Formula & Symmetry & Method & αV/3 at room temperature [×10⁻⁶ K⁻¹] \\
\hline
Cr3Se4 & #12 & ML-r²SCAN & 13.7 \\